- BiAs glass (atomic ratio Bi:As = 80:20): ML-r2SCAN with HSE06's shift (remark: a learned potential made the glass; this method failed a lab check) predicted Tauc gap energy E$_{T}$ 0.74 eV
- amorphous Ge19Si4Se73Te4: ML-r2SCAN with HSE06's shift (remark: a learned potential made the glass; this method failed a lab check) predicted Tauc gap energy E$_{T}$ 1.65 eV
- amorphous NbSiYAlO$_{x}$ (Nb:Si:Y:Al = 34:29:23:14): ML-r2SCAN with HSE06's shift (remark: a learned potential made the glass; this method failed a lab check) predicted Tauc gap energy E$_{T}$ 4.59 eV
- amorphous HfTiAlSrO$_{x}$ (Hf:Ti:Al:Sr = 67:17:9:7): ML-r2SCAN with HSE06's shift (remark: a learned potential made the glass; this method failed a lab check) predicted Tauc gap energy E$_{T}$ 4.39 eV
- amorphous Si71Mg21Bi8 oxynitride with 40% N: ML-r2SCAN with HSE06's shift (remark: a learned potential made the glass; this method failed a lab check) predicted Tauc gap energy E$_{T}$ 4.33 eV
- amorphous W–Ge–Te (21 at.% W, 31 at.% Ge and 48 at.% Te): ML-r2SCAN with HSE06's shift (remark: a learned potential made the glass; this method failed a lab check) predicted Tauc gap energy E$_{T}$ 0.99 eV
- amorphous Si13Bi8Te44S35: ML-r2SCAN with HSE06's shift (remark: a learned potential made the glass; this method failed a lab check) predicted Tauc gap energy E$_{T}$ 0.84 eV
- amorphous LaTeAlO$_{x}$ (La:Te:Al = 46:41:13): ML-r2SCAN with HSE06's shift (remark: a learned potential made the glass; this method failed a lab check) predicted Tauc gap energy E$_{T}$ 3.89 eV
- amorphous Si-O-N (N/(N+O) = 0.21): ML-r2SCAN with HSE06's shift (remark: a learned potential made the glass; this method failed a lab check) predicted Tauc gap energy E$_{T}$ 5.76 eV
- amorphous As–Te–Se (29 at.% As, 42 at.% Te and 29 at.% Se): ML-r2SCAN with HSE06's shift (remark: a learned potential made the glass; this method failed a lab check) predicted Tauc gap energy E$_{T}$ 0.88 eV
- 58MgO–18CaO–17WO$_3$–7BaO glass (mol%): ML-r2SCAN with HSE06's shift (remark: a learned potential made the glass; this method failed a lab check) predicted Tauc gap energy E$_{T}$ 4.47 eV
- amorphous Hf-Al-Ba-O-N (cation ratio Hf:Al:Ba = 61:20:19, N/(N+O) = 0.39): ML-r2SCAN with HSE06's shift (remark: a learned potential made the glass; this method failed a lab check) predicted Tauc gap energy E$_{T}$ 3.54 eV
- amorphous Si85Zr15 oxynitride with 60% N: ML-r2SCAN with HSE06's shift (remark: a learned potential made the glass; this method failed a lab check) predicted Tauc gap energy E$_{T}$ 3.69 eV
- amorphous SiTiSrO$_{x}$ (Si:Ti:Sr = 87:7:6): ML-r2SCAN with HSE06's shift (remark: a learned potential made the glass; this method failed a lab check) predicted Tauc gap energy E$_{T}$ 4.91 eV
- amorphous AlHfScWO$_{x}$ (Al:Hf:Sc:W = 61:19:17:3): ML-r2SCAN with HSE06's shift (remark: a learned potential made the glass; this method failed a lab check) predicted Tauc gap energy E$_{T}$ 4.95 eV
- amorphous Ge–Se–S (45 at.% Ge, 46 at.% Se and 9 at.% S): ML-r2SCAN with HSE06's shift (remark: a learned potential made the glass; this method failed a lab check) predicted Tauc gap energy E$_{T}$ 1.11 eV